Task: estimate the ML model of a dielectric-dependent hybrid + spin-orbit coupling result for KTaO3/SrTi0.5Hf0.5O3 on a (001) SrSnO3 substrate (remark: this method failed a lab check).
Answer: VBO (KTaO3 relative to SrHf0.5Ti0.5O3) 0.13 eV

Task: estimate the ML model of a dielectric-dependent hybrid + spin-orbit coupling result for β-Al1.5In0.25Ga0.25O3/β-Al1.25In0.25Ga0.5O3 on a (001) β-Al0.25Ga1.75O3 substrate (remark: this method failed a lab check).
Answer: VBO (β-Al1.5In0.25Ga0.25O3 relative to β-Al1.25In0.25Ga0.5O3) -0.08 eV

Task: estimate the ML model of a dielectric-dependent hybrid + spin-orbit coupling result for BaZrO3/Sr0.5Pb0.5Hf0.75Ti0.25O3 on BaZr0.75Sn0.25O3(001) (remark: this method failed a lab check).
Answer: VBO (BaZrO3 relative to Sr0.5Pb0.5Hf0.75Ti0.25O3) -0.97 eV

Task: estimate the ML model of a dielectric-dependent hybrid + spin-orbit coupling result for BaZrO3/Pb0.5Ba0.5HfO3 on a (001) LaAl0.5Y0.5O3 substrate (remark: this method failed a lab check).
Answer: VBO (BaZrO3 relative to Ba0.5Pb0.5HfO3) -0.81 eV

Q: What does an ML model of a dielectric-dependent hybrid + spin-orbit coupling give for La0.5Bi0.5Ga0.25Sc0.75O3/Sr0.5Pb0.5HfO3 on Sr0.5Pb0.5Zr0.25Hf0.75O3(001) (remark: this method failed a lab check)?
A: The VBO (La0.5Bi0.5Ga0.25Sc0.75O3 relative to Sr0.5Pb0.5HfO3) is -0.13 eV.

Task: estimate the ML model of a dielectric-dependent hybrid + spin-orbit coupling result for β-Ga1.5In0.5O3/β-Ga1.75In0.25O3 on a (001) β-Ga2O3 substrate (remark: this method failed a lab check).
Answer: VBO (β-In0.5Ga1.5O3 relative to β-In0.25Ga1.75O3) 0.11 eV

Q: What does an ML model of a dielectric-dependent hybrid + spin-orbit coupling give for Na0.5K0.5TaO3/SrZrO3 on a (001) YInO3 substrate (remark: this method failed a lab check)?
A: The VBO (K0.5Na0.5TaO3 relative to SrZrO3) is 0.36 eV.

Q: What does an ML model of a dielectric-dependent hybrid + spin-orbit coupling give for YScO3/Sr0.5Pb0.5TiO3 on SrTiO3(001) (remark: this method failed a lab check)?
A: The VBO (YScO3 relative to Sr0.5Pb0.5TiO3) is -1.09 eV.

Q: What does an ML model of a dielectric-dependent hybrid + spin-orbit coupling give for YGaO3/KTaO3 on a (001) La0.5Bi0.5GaO3 substrate (remark: this method failed a lab check)?
A: The VBO (YGaO3 relative to KTaO3) is -0.01 eV.

Q: What does an ML model of a dielectric-dependent hybrid + spin-orbit coupling give for NaNb0.75Ta0.25O3/PbTi0.75Zr0.25O3 on a (001) NaNbO3 substrate (remark: this method failed a lab check)?
A: The VBO (NaTa0.25Nb0.75O3 relative to PbZr0.25Ti0.75O3) is -1.37 eV.

Q: What does an ML model of a dielectric-dependent hybrid + spin-orbit coupling give for β-AlGa0.75In0.25O3/β-AlGaO3 on a (001) β-Al0.5In0.25Ga1.25O3 substrate (remark: this method failed a lab check)?
A: The VBO (β-AlIn0.25Ga0.75O3 relative to β-AlGaO3) is -0.03 eV.

Q: What does an ML model of a dielectric-dependent hybrid + spin-orbit coupling give for SrTiO3/CaHfO3 on a (001) KTaO3 substrate (remark: this method failed a lab check)?
A: The VBO (SrTiO3 relative to CaHfO3) is 0.73 eV.

Q: What does an ML model of a dielectric-dependent hybrid + spin-orbit coupling give for PbSn0.75Ti0.25O3/CaZr0.5Ti0.5O3 on La0.5Bi0.5Ga0.75Sc0.25O3(001) (remark: this method failed a lab check)?
A: The VBO (PbSn0.75Ti0.25O3 relative to CaZr0.5Ti0.5O3) is 0.96 eV.

Task: estimate the ML model of a dielectric-dependent hybrid + spin-orbit coupling result for Ba0.5Sr0.5ZrO3/KTaO3 on SrTiO3(001) (remark: this method failed a lab check).
Answer: VBO (Ba0.5Sr0.5ZrO3 relative to KTaO3) -0.02 eV

Task: estimate the ML model of a dielectric-dependent hybrid + spin-orbit coupling result for AgNbO3/PbTiO3 on Ba0.5Pb0.5TiO3(001) (remark: this method failed a lab check).
Answer: VBO (AgNbO3 relative to PbTiO3) -0.31 eV

Task: estimate the ML model of a dielectric-dependent hybrid + spin-orbit coupling result for β-Ga1.75In0.25O3/β-Al0.25In0.25Ga1.5O3 on a (010) β-Ga2O3 substrate (remark: this method failed a lab check).
Answer: VBO (β-In0.25Ga1.75O3 relative to β-Al0.25In0.25Ga1.5O3) -0.05 eV